Values estimated by a neural network for real and hypothetical materials:

According to ML-r2SCAN shifted to the HSE06 gap, CeAgKF6 [P312] has an Abbe number (ν_d) of 12.4.

At the ML-r2SCAN+rVV10 shifted to the HSE06 gap level, FrIF2 [R-3m] shows an Abbe number (ν_d) of 41.5.

According to ML-r2SCAN+U shifted to the HSE06 gap, Ra7SnB6O18 [R-3] has an Abbe number (ν_d) of 54.8.

According to ML-r2SCAN shifted to the HSE06 gap, bismuth orthophosphate (BiPO4) [Pmn21] has an Abbe number (ν_d) of 31.7.